Values estimated by a neural network (not first-principles results)

formula & theory & remark & predicted Tauc band gap [eV] \\
\hline
amorphous As52Sn41La7 oxide & ML-r2SCAN with HSE06's shift & a learned potential made the glass; this method failed a lab check & 3.39 \\
amorphous Zr$_{0.68}$Ca$_{0.32}$O$_{1.68}$ & ML-r2SCAN with HSE06's shift & a learned potential made the glass; this method failed a lab check & 5.25 \\
amorphous Al$_{0.71}$Zn$_{0.15}$Sr$_{0.14}$O$_{1.35}$ & ML-r2SCAN with HSE06's shift & a learned potential made the glass; this method failed a lab check & 4.58 \\
amorphous Sn91Fe9 oxynitride with 18% N & ML-r2SCAN with HSE06's shift & a learned potential made the glass; this method failed a lab check & 2.19 \\
amorphous Hf$_{0.76}$Ba$_{0.17}$P$_{0.07}$O$_{1.87}$ & ML-r2SCAN with HSE06's shift & a learned potential made the glass; this method failed a lab check & 5.59 \\
amorphous As$_{0.06}$Te$_{0.39}$S$_{0.55}$ & ML-r2SCAN with HSE06's shift & a learned potential made the glass; this method failed a lab check & 0.92 \\
amorphous Te$_{0.61}$Al$_{0.34}$Zn$_{0.05}$O$_{1.78}$ & ML-r2SCAN with HSE06's shift & a learned potential made the glass; this method failed a lab check & 3.82 \\
amorphous Ge$_{0.43}$Se$_{0.19}$S$_{0.38}$ & ML-r2SCAN with HSE06's shift & a learned potential made the glass; this method failed a lab check & 1.41 \\
amorphous Al58Y23Lu19 oxide & ML-r2SCAN with HSE06's shift & a learned potential made the glass; this method failed a lab check & 5.64 \\
amorphous Hf$_{0.81}$Si$_{0.11}$Ti$_{0.08}$O$_2$ & ML-r2SCAN with HSE06's shift & a learned potential made the glass; this method failed a lab check & 4.47 \\
amorphous Pb$_{0.58}$Hf$_{0.27}$Sn$_{0.15}$O$_{1.42}$ & ML-r2SCAN with HSE06's shift & a learned potential made the glass; this method failed a lab check & 2.94 \\
amorphous Hf83Al17 oxynitride with 49% N & ML-r2SCAN with HSE06's shift & a learned potential made the glass; this method failed a lab check & 3.35 \\